Machine-learning estimates, not calculations

{"formula": "HfO2", "sg": "Pca21, no. 29", "case": "complex of a F-on-O substitution and Fe in an interstitial position", "xc": "surrogate HSE", "remark": "shallow levels aren't counted", "transition level (4+/3+) above E_v [eV]": 1.65}
{"formula": "β-SiC", "case": "complex of a vanadium-on-Si substitution and a missing Si atom", "xc": "estimated HSE", "remark": "shallow levels aren't counted", "donor level (+/0) above E_v [eV]": 0.38}
{"formula": "baddeleyite (ZrO2)", "case": "complex of a Ga-on-O substitution and a missing Zr atom", "xc": "ML-estimated HSE", "remark": "shallow levels aren't counted", "transition level (3-/4-) above E_v [eV]": 4.31}
{"formula": "alpha-quartz SiO2", "sg": "P3221", "case": "vacancy of O next to interstitial Cu", "xc": "ML-HSE", "remark": "shallow levels aren't counted", "acceptor level (0/-) above E_v [eV]": 6.13}
{"formula": "wurtzite GaN", "sg": "P63mc, no. 186", "case": "complex of a Cl-on-N substitution and a Li-on-Ga substitution", "xc": "estimated HSE", "remark": "shallow levels aren't counted", "donor level (+/0) above E_v [eV]": 0.36}
{"formula": "corundum (Al2O3)", "case": "complex of a Be-on-Al substitution and a N-on-O substitution", "xc": "surrogate HSE", "remark": "shallow levels aren't counted", "donor level (+/0) above E_v [eV]": 2.02}
{"formula": "beta-Ga2O3", "sg": "C2/m, no. 12", "case": "complex of a Ni-on-Ga substitution and Mn in an interstitial position", "xc": "ML-HSE", "remark": "shallow levels aren't counted", "acceptor level (0/-) above E_v [eV]": 4.06}